Mg2SnSiP4 [I-4], C on P's site | ML-r²SCAN with HSE06 band edges (remark: further charges may be stable) | transition level above valence band (0/-1) 0.4 eV
orthorhombic Cd₃Se₄ (cadmium selenide) [C222, No. 21] | ML-r²SCAN+rVV10 | formation energy -0.5 eV/atom
orthorhombic GeAsS [Pnna, No. 52] | ML-r²SCAN and r²SCAN+rVV10 | static dielectric constant 10
Cmcm InVO4(001) on R-3m TlSbTe2(10-11) | ML-r²SCAN+rVV10 (remark: this method failed a lab check) | work of separation 0.7 J/m²